| Crystal | Functional | Interfacial energy per unit area (γ_int) [J m-2] |
|---|---|---|
| Au₃Zn on top of c-BN(110) | ML-r2SCAN meta-GGA | 3.59 |
| SrGe on top of GaP(001) | ML-r2SCAN meta-GGA | -0.10 |
| V2C on AlGaN2(0001) | ML-r2SCAN meta-GGA | 1.06 |
| K on InAlAs2(110) | ML-r2SCAN meta-GGA | -0.36 |
| ScPd₃ on top of GaN(000-1) | ML-r2SCAN meta-GGA | 1.11 |
| VPt on top of ZnO(000-1) | ML-r2SCAN meta-GGA | -0.66 |
| HfPd₃ on top of InAs(001) | ML-r2SCAN meta-GGA | 1.09 |
| YGa on top of Ga₂AsP(001) | ML-r2SCAN meta-GGA | -0.65 |
| Ru on top of 3C-SiC(110) | ML-r2SCAN meta-GGA | 2.31 |
| IrSn on top of Ga₂AsSb(001) | ML-r2SCAN meta-GGA | 0.61 |
| ScIr₂ on top of Si(111), with segregated La | ML-r2SCAN meta-GGA | -0.78 |
| NbH₂ on top of ZnTe(001) | ML-r2SCAN meta-GGA | 1.04 |